Output of a DFT surrogate for possibly hypothetical materials (not simulated directly).

Calculations on Cl₅NpRb [C2/c] with ML-r²SCAN+rVV10 shifted to the HSE06 gap yield a refractive index at long wavelengths of 1.70. With ML-r2SCAN, we obtain for Co₃FeZr₂₀ [P2/c] a density of 6.70 g/cm³. Calculations on Bi₇Fe₇NaO₃₇Ti₈ [P1̄] with ML-r²SCAN+U yield a Poisson ratio of 0.266. With ML-r2SCAN, we obtain for F₆Rb₃Y [Fm3̄m] a distance to the next valence band of 0.000 eV. Calculations on Fm-3m Ag(111) on I-42d CuGaTe2(110) with ML-r²SCAN+rVV10 with HSE06 band edges (remark: this method failed a lab check) yield a hole barrier of 0.44 eV. With ML-r²SCAN+U shifted to the HSE06 gap, we obtain for Sr2MgMn3Si2O11 [Pnma] a direct absorption at 589 nm of 0.2 per μm. With ML-r2SCAN, we obtain for Ca₅Cd₃Mg₆Sr₁₀ [P6₃/mmc] a resistivity times mean free path of 42.7 ×10⁻¹⁶ Ω m². Calculations on Ti4SnGeC2 [P-6m2] with ML-r2SCAN yield a highest plasma frequency of 4.83 eV. Calculations on B₃N₃TeZn [P3̄] with ML-HSE06 yield an electronic polarisability of 15.6 Å³ per formula unit. With ML-r2SCAN, we obtain for GeIr₆Sb₂ [P6̄2m] a highest plasma frequency of 2.80 eV. Calculations on LiY₂Zn₁₆ [R3] with ML-r2SCAN yield a sunlight absorbed by an opaque piece of 35.3 %. With ML-r2SCAN, we obtain for AlLaMg₃ [P2₁/m] a rms Fermi velocity of 3.97 ×10⁵ m/s. With ML-r2SCAN, we obtain for LuNiTe₂ [R3̄m] a states at Fermi level of 0.511 per eV per atom. With ML-r2SCAN, we obtain for Al₄Cu₄Ga₁₂Zn [I4/mmm] an interband ε2 (0.5 eV) of 145. Calculations on PdRhTa₃ [I4mm] with ML-r2SCAN yield a mean interband ε2 from 800 to 2500 nm of 44.7. With ML-r²SCAN+rVV10 with HSE06 band edges, we obtain for As(S) in NbS₃ [P2₁/c] (at the defect's most favorable μ limit) (remark: further charges may be stable) a formation energy with Fermi level at valence band top (charge 0) of 0.83 eV.